Estimates from a network trained on simulations for possibly hypothetical materials (not calculations):

Crystal; Symmetry; Case; Theory; Remark; Result
triclinic C₃₀H₄₄As₂PtS₂; P-1; -; ML-r²SCAN+rVV10; -; average electron effective mass 6 m0
monoclinic K₂O₇PdV₂; C2/c; -; ML-r²SCAN; -; formation energy -2.2 eV/atom
CoMn2FeN4; I-4; neutral N vacancy, N-rich; ML-r²SCAN; -; defect formation energy 1.4 eV
6H-SiC(000-1)–Ni₃Ge interface; -; -; ML-r²SCAN; -; interfacial energy 1.2 J m⁻²
amorphous 69SiO₂·17Y₂O₃·14SrO; -; -; ML-r²SCAN+rVV10; a learned potential made the glass; E 79 GPa
monoclinic C₁₀H₈CdCl₂N₂; C2/c; vacancy on the H sublattice; ML-DD-RSH-CAM; further charges may be stable; (−1/0) acceptor level above the valence band 4.2 eV
(1 1 0) tetragonal Ga₂PSb surface; I-42d; from the bulk band edges; ML-r²SCAN+rVV10; -; ionization potential (IP) 5.0 eV
amorphous Mo70Hf30 oxynitride with 59% N; -; -; ML-r²SCAN; a learned potential made the glass; dielectric constant κ (static) 24
rhombohedral Sn₃Te₅Zn₂; R3m; -; ML-r²SCAN+rVV10; -; G 18 GPa
tetragonal tantalum dioxide (110) on trigonal Li₂CeN₂(0001); -; -; ML-r²SCAN+rVV10 with HSE06 band edges; this method failed a lab check; n-type SBH 1.1 eV
amorphous 36.4Al₂O₃·34.7HfO₂·14.9B₂O₃·14K₂O; -; -; ML-r²SCAN with HSE06's shift; "a learned potential made the glass; this method failed a lab check"; predicted optical gap E_opt from Tauc extrapolation 5.9 eV
IrRe/a-SiO₂; -; -; ML-r²SCAN; "a learned potential made the glass; this method failed a lab check"; gate electrode EWF 4.6 eV
largely disordered NiBa/a-HfO₂, with 4.5 O/nm² at the interface; -; -; ML-r²SCAN; a learned potential made the glass; rigid work of separation 2.6 J m⁻²
a-B₁₀C₆₉N₅H₁₆ (ρ = 2.224 g/cm³); -; -; ML-r²SCAN+rVV10; a learned potential made the glass; formation energy per atom (E_form) 0.3 eV/atom
titanium nitride (001)/Al-terminated Ta₂AlC(0001) stack; -; -; ML-r²SCAN+rVV10; this method failed a lab check; work of interfacial separation per unit area 1.8 J m⁻²
tetragonal Rb₂CaH₄(001) grown on rhombohedral Ba₃W₂O₉(01-12); -; -; ML-r²SCAN+rVV10 with HSE06 band edges; -; valence-band edge of the film above that of the substrate 1.8 eV